Machine-learning estimates, not calculations

Task: estimate the ML-estimated HSE06 result for Bi on Ge's site next to interstitial Li in diamond-cubic Ge in Fd-3m (remark: shallow levels aren't counted).
Answer: depth of the +2/0 level below the CBM 0.17 eV

Task: estimate the surrogate HSE06 result for the Zr_In-Mn_i complex in zinc-blende InP (remark: shallow levels aren't counted).
Answer: transition level below conduction band (+2/+1) 0.67 eV

Task: estimate the estimated HSE06 result for Ga substituting for Si and the B-on-Si substitution side by side in diamond cubic Si (remark: shallow levels aren't counted).
Answer: energy of the -1/-2 transition below the conduction band bottom 0.7 eV

Q: What does ML-predicted HSE06 give for a Be atom at an interstitial site next to an extra, interstitial Mn atom in cubic BN (remark: shallow levels aren't counted)?
A: The charge transition level (+4/+3) below the conduction band minimum is 4.75 eV.

Q: What does ML-HSE06 give for a complex of niobium at an aluminum site and nickel on the aluminum site in α-Al2O3 in R-3c (remark: shallow levels aren't counted)?
A: The charge transition level (+1/0) below the conduction band minimum is 3.93 eV.

Task: estimate the surrogate HSE06 result for Ta at a site normally held by Zr immediately neighbouring the Cu-on-Zr substitution in monoclinic ZrO2 (remark: shallow levels aren't counted).
Answer: E_C − ε(-1/-2) 2.39 eV

Q: What does ML-HSE06 give for H on the C sublattice in the first coordination shell of B substituting for Si in β-SiC (remark: shallow levels aren't counted)?
A: The transition level below conduction band (0/-1) is 0.58 eV.

Task: estimate the ML-HSE06 result for a complex of Cd replacing a Si atom and Si substituting for O in α-quartz SiO2 (remark: shallow levels aren't counted).
Answer: depth of the +2/+1 level below the CBM 5.4 eV

Q: What does ML-predicted HSE06 give for the Cl_O-Ti_La pair in rhombohedral perovskite LaAlO3 (remark: shallow levels aren't counted)?
A: The +2/+1 thermodynamic level below the CBM is 2.31 eV.

Q: What does ML-predicted HSE06 give for one S atom in place of a host O atom next to substitutional S on the O site in rutile GeO2 (remark: shallow levels aren't counted)?
A: The energy of the +4/+2 transition below the conduction band bottom is 3.24 eV.

Q: What does ML-predicted HSE06 give for the Br_O-Y_Mg complex in MgO in Fm-3m (remark: shallow levels aren't counted)?
A: The +2/0 thermodynamic level below the CBM is 0.82 eV.

Task: estimate the ML-predicted HSE06 result for one Al atom in place of a host Ce atom directly beside substitutional P on the O site in fluorite CeO2 (remark: shallow levels aren't counted).
Answer: energy of the +7/+6 transition below the conduction band bottom 3.5 eV